{"formula": "monoclinic CaRuF6", "sg": "No. 5", "xc": "ML-DFT (r2SCAN)", "constant-volume specific heat (Cv, 298 K) [J g⁻¹ K⁻¹]": 0.655}
{"formula": "monoclinic BaCaGa4Ge2Au4", "sg": "No. 12", "xc": "ML-DFT (r2SCAN)", "mean atomic volume [Å3/atom]": 21.6}
{"formula": "orthorhombic Rh4As3", "sg": "No. 62", "xc": "ML-DFT (r2SCAN)", "imaginary part of the interband dielectric function at 1.5 eV": 26.0}
{"formula": "CoPtGa", "sg": "Cm", "xc": "ML-DFT (r2SCAN)", "VLT (10 nm film) [%]": 24.6}
{"formula": "LiK3O2", "sg": "P1", "case": "at 300 K", "xc": "ML-DFT (r2SCAN)", "median τ_ph (heat carriers) [ps]": 3.07}
{"formula": "triclinic Ca2Bi2O2Te3", "sg": "No. 2", "xc": "ML-r2SCAN+rVV10", "pressure derivative of the band gap [meV/GPa]": -76}
{"formula": "monoclinic MnFe7Bi7F47", "sg": "No. 4", "xc": "ML-r2SCAN+U", "F_vib(200 K) [meV/atom]": 29.1}
{"formula": "rhombohedral La2GaAlO6", "sg": "No. 148", "case": "at 300 K", "xc": "ML-r2SCAN+U", "lattice thermal conductivity along the c axis [W/(m K)]": 5.3}
{"formula": "tetragonal LaPtCuSn2", "sg": "No. 119", "xc": "ML-DFT (r2SCAN)", "volume-normalized absorption cross section of a small nanosphere in water (700–1350 nm) [μm²/μm³]": 8.34}
{"formula": "IrAsTe", "sg": "P21/c", "case": "C on As's site, in the growth that favours it most", "xc": "ML-r2SCAN with HSE06 band edges", "remark": "further charges may be stable", "energy of formation for net charge +1 with the electron chemical potential at the VBM [eV]": 3.87}
{"formula": "monoclinic K2PbSnI2Br4", "sg": "No. 14", "xc": "ML-r2SCAN+rVV10", "net spin moment [Bohr magnetons per atom]": 0.000}
{"formula": "orthorhombic LaCrB4", "sg": "No. 55", "xc": "ML-DFT (r2SCAN)", "resistivity scaling figure of merit ρλ for the best axis [×10⁻¹⁶ Ω m²]": 133}